Rough figures, taken from calculations and perturbed at random

| Formula | Space group | System | Method | Remark | Result |
|---|---|---|---|---|---|
| ferroelectric orthorhombic HfO2 | - | nearest-neighbor pair of the O vacancy and a Si_Hf substitution | approximate HSE06 | - | location of ε(-3/-4) above the valence band edge 5.31 eV |
| Si2N2O | Cmc21 | migration of interstitial ruthenium, orthorhombic, charge +1, unpaired electrons: 3 | approximate r2SCAN | - | kinetic barrier to long-range diffusion (along [0 0 1]) 1.01 eV |
| La2O3 | - | Cu_int in charge state +1, hexagonal | approximate HSE06 | - | long-range migration barrier (within the (0 0 1) plane) 0.01 eV |
| Al2O3 | C2/m | vacancy-mediated nitrogen diffusion, θ-phase, on O's site, paired with a vacancy of O, charge +1 | approximate r2SCAN | - | hopping barrier for long-range diffusion (along [0 1 0]) 2.63 eV |
| HfZrO4 | Pc | Y-on-Zr substitution and a single Ta atom replacing Hf side by side, an ordered alloy | approximate HSE06 | some electrons of Ta_Hf–Y_Zr(-3) may be the host's own | -1/-3 charge-state transition energy above the VBM 5.42 eV |
| 2H-MoS2 | P63/mmc | C replacing a S atom paired with substitutional F on the S sublattice | approximate HSE06 | - | reaction energy gain for C_S(0) + F_S(0) → C_S–F_S(0) 0.39 eV |
| YF3 | Pnma | migration of interstitial Na, orthorhombic, charge +1 | approximate r2SCAN | - | activation energy for migration (along [0 1 0]) 1.08 eV |
| wurtzite ZnO | - | first-neighbour pair formed by In substituting for Zn and Sn substituting for Zn | approximate HSE06 | - | binding energy of the pair in charge state +2 -0.53 eV |
| zinc-blende CdTe | - | substitutional chlorine on the tellurium sublattice next to a hydrogen interstitial | approximate HSE06 | - | ε(+2/0) referenced to the valence band edge 0.86 eV |
| wurtzite AlN | P63mc | complex of Ge substituting for Al and O at a N site | approximate HSE06 | - | defect-pair binding energy for Ge_Al(+1) + O_N(+1) → Ge_Al–O_N(+2) -0.86 eV |
| β-Si3N4 | - | P_Si-Ti_Si pair | approximate HSE06 | - | energy of the 0/-2 transition above the valence band top 4.37 eV |
| beta-Ga2O3 | C2/m | nearest-neighbor pair of substitutional N on the O sublattice and a Fe_Ga substitution | approximate HSE06 | - | binding energy, neutral complex from neutral partners -0.14 eV |
| rhombohedral LaAlO3 | - | F on O's site next to a vacancy of O | approximate HSE06 | - | Fermi-level-dependent binding energy at the valence band's top -0.06 eV |
| diamond cubic Si | Fd-3m | interstitial H atom and Zn on the Si sublattice side by side | approximate HSE06 | - | location of ε(0/-1) above the valence band edge 0.5 eV |
| cubic InP | F-43m | P replacing an In atom next to P substituting for In | approximate HSE06 | - | charge-neutral pair binding energy 1.17 eV |
| diamond | - | As on the C sublattice with P substituting for C as its nearest neighbour | approximate HSE06 | As_C–P_C(0) has rearranged away from the named sites; the host may rearrange around As_C–P_C(0) | binding energy of the neutral pair 1.17 eV |
| rutile SnO2 | - | Al at a Sn site paired with Zn replacing a Sn atom | approximate HSE06 | the host may rearrange around Al_Sn–Zn_Sn(0) | binding energy (positive if they attract) (Al_Sn(0) + Zn_Sn(0) → Al_Sn–Zn_Sn(0)) 1.52 eV |
| Ge | Fd-3m | interstitially diffusing Ca carrying total charge +2, diamond-cubic | approximate r2SCAN | - | migration energy (in all three dimensions) 1.23 eV |
| sphalerite ZnSe | - | Cl replacing a Se atom beside Cl substituting for Se | approximate HSE06 | the host may rearrange around Cl_Se–Cl_Se(0) | distance of the +2/0 level below the conduction band 0.62 eV |
| CoSi2 | Fm-3m | vacancy-assisted Ge on Co sites (with V_Co), fluorite-type | approximate r2SCAN | In r2SCAN the search met a form with two or more host atoms on other elements' sites, 1.7 eV under the path's top | hopping barrier for long-range diffusion (in all three dimensions) 2.82 eV |
| monoclinic ZrO2 | - | single Ca atom replacing Zr and Ca at a site normally held by Zr on neighbouring sites | approximate HSE06 | the host may rearrange around Ca_Zr–Ca_Zr(0); the host may rearrange around Ca_Zr(0) | binding energy with pair and constituents neutral 0.08 eV |
| zinc-blende GaSb | F-43m | Be on the Ga sublattice in the first coordination shell of an extra H atom between lattice sites | approximate HSE06 | - | association energy for Be_Ga(-1) + H_i(+1) → Be_Ga–H_i(0) 1.04 eV |
| 4H-SiC | P63mc | Be on Si's site next to Sc on Si's site | approximate HSE06 | Be_Si–Sc_Si can rearrange into a lower defect | location of ε(-2/-3) above the valence band edge 1.77 eV |
| bulk 2H-WS2 | - | nearest-neighbor pair of a Mo_W substitution and a carbon atom occupying a sulfur site | approximate HSE06 | - | (0/-1) level measured from the valence band maximum 0.63 eV |